# Surrogate-model predictions for possibly hypothetical materials (not simulated directly)

1. amorphous Ge0.5Ta0.5O1.37N0.59/GaN interface: ML-r2SCAN with hybrid band edges (remark: a learned potential made the glass; this method failed a lab check) ΔEc (Ge0.5Ta0.5O1.37N0.59 relative to GaN) 0.93 eV
2. amorphous Ge0.9Al0.1O1.95 on InGaP2: ML-r2SCAN with hybrid band edges (remark: a learned potential made the glass; this method failed a lab check) ΔEc (Ge0.9Al0.1O1.95 relative to InGaP2) 1.07 eV
3. amorphous Ge0.9La0.1O1.95/4H-SiC interface: ML-r2SCAN with hybrid band edges (remark: a learned potential made the glass; this method failed a lab check) ΔEc (Ge0.9La0.1O1.95 relative to 4H-SiC) 0.09 eV
4. amorphous Al0.5Sr0.5O0.76N0.33/Ge7Sn interface: ML-r2SCAN with hybrid band edges (remark: a learned potential made the glass; this method failed a lab check) ΔEc (Al0.5Sr0.5O0.76N0.33 relative to Ge7Sn) 2.15 eV
5. amorphous P0.9Ta0.1O2.5 on monolayer WS2: ML-r2SCAN with hybrid band edges (remark: a learned potential made the glass; this method failed a lab check) ΔEc (P0.9Ta0.1O2.5 relative to WS2) 1.83 eV
6. amorphous Ta0.9Pr0.1O2.4/monolayer MoS2 interface: ML-r2SCAN with hybrid band edges (remark: a learned potential made the glass; this method failed a lab check; 4f levels left out) ΔEc (Ta0.9Pr0.1O2.4 relative to MoS2) 1.31 eV
7. amorphous Ge0.6Nd0.4O1.8/GaN interface: ML-r2SCAN with hybrid band edges (remark: a learned potential made the glass; this method failed a lab check; 4f levels left out) ΔEc (Ge0.6Nd0.4O1.8 relative to GaN) 1.37 eV
8. amorphous Lu0.6Al0.4O1.09N0.27/InGaAs2 interface: ML-r2SCAN with hybrid band edges (remark: a learned potential made the glass; this method failed a lab check) ΔEc (Lu0.6Al0.4O1.09N0.27 relative to InGaAs2) 2.53 eV
9. amorphous Ca2La2O5 on GaN: ML-r2SCAN with hybrid band edges (remark: a learned potential made the glass; this method failed a lab check) ΔEc (Ca2La2O5 relative to GaN) 1.42 eV
10. amorphous Ti0.9Nb0.1O1.25N0.53/monolayer MoS2 interface: ML-r2SCAN with hybrid band edges (remark: a learned potential made the glass; this method failed a lab check) ΔEc (Ti0.9Nb0.1O1.25N0.53 relative to MoS2) 0.29 eV
11. amorphous Be2In2O5 on GaN: ML-r2SCAN with hybrid band edges (remark: a learned potential made the glass; this method failed a lab check) ΔEc (Be2In2O5 relative to GaN) -0.55 eV
12. amorphous HfZnO3 on InGaAs2: ML-r2SCAN with hybrid band edges (remark: a learned potential made the glass; this method failed a lab check) ΔEc (HfZnO3 relative to InGaAs2) 1.98 eV
13. amorphous Ca0.9B0.1O1.05/SiGe3 interface: ML-r2SCAN with hybrid band edges (remark: a learned potential made the glass; this method failed a lab check) ΔEc (Ca0.9B0.1O1.05 relative to SiGe3) 1.95 eV
14. amorphous Y0.8La0.2O1.5 on Si: ML-r2SCAN with hybrid band edges (remark: a learned potential made the glass; this method failed a lab check) ΔEc (Y0.8La0.2O1.5 relative to Si) 1.67 eV
15. amorphous Zr0.6Zn0.4O1.6/Ge interface: ML-r2SCAN with hybrid band edges (remark: a learned potential made the glass; this method failed a lab check) ΔEc (Zr0.6Zn0.4O1.6 relative to Ge) 2.07 eV
16. amorphous Sc0.9B0.1O1.5/InP interface: ML-r2SCAN with hybrid band edges (remark: a learned potential made the glass; this method failed a lab check) ΔEc (Sc0.9B0.1O1.5 relative to InP) 2.72 eV